Learned estimates of DFT results for real and hypothetical materials

We ran ML-r2SCAN+rVV10 on amorphous Y47Sr37La16 oxide (remark: a learned potential made the glass) and found that its material density is 4.96 g/cm³.